Assume the ML-estimated Poisson's ratio of YbCsO2 is 0.34.

For cadmium tin nitride: ML-estimated Poisson coefficient ≈ 0.32